Surrogate-model predictions

Task: estimate the surrogate r2SCAN+rVV10 result for the VNi3(001)/FePt(001) interface.
Answer: W_sep 5.56 J m-2

Q: What does surrogate r2SCAN+rVV10 give for P63/mmc Os(0001) on Pm-3m Sc3InN(111)?
A: The W_sep is 4.4 J m-2.